Machine-learning estimates, not calculations

estimated HSE06 gives Zn at a site normally held by Al adjacent to a vacancy on the Al sublattice in θ-Al2O3 in C2/m a neutral-state association energy of 0.45 eV.

ML-predicted HSE06 gives N at a site normally held by O as a nearest neighbour of an extra N atom between lattice sites in HfO2 in Pca21 (remark: shallow levels aren't counted) a ε(+1/0) − E_V of 2.47 eV.

ML-HSE06 gives F on the C site next to a Mg atom occupying a Si site in 4H-SiC (remark: shallow levels aren't counted) a transition level below conduction band (0/-1) of 1.26 eV.

ML-HSE06 gives a nearest-neighbor pair of a Mn_i interstitial and an O_Si substitution in silicon (remark: shallow levels aren't counted) a 0/-1 thermodynamic level (from VBM) of 1.1 eV.

ML-predicted HSE06 predicts that the -3 state of La on Ga moving with a neighbouring V_Ga in β-Ga2O3 has a long-range migration barrier of 2.4 eV.

surrogate HSE06 predicts that Mn on Ga's site next to Ni on Ga's site in wurtzite GaN in P63mc (remark: shallow levels aren't counted) has a location of ε(-1/-2) above the valence band edge of 2.17 eV.

surrogate HSE06 predicts that substitutional S on the P sublattice next to a Se atom occupying a P site in zinc-blende GaP has a Fermi-level-dependent binding energy at the valence band's top of -0.34 eV.

estimated HSE06 predicts that the 1NN complex of Si substituting for O with Mg on the Hf sublattice in HfZrO4 in Pc (an ordered alloy) has a pair binding energy (Mg_Hf(-2) + Si_O(-2) → Mg_Hf–Si_O(-4)) of -0.61 eV.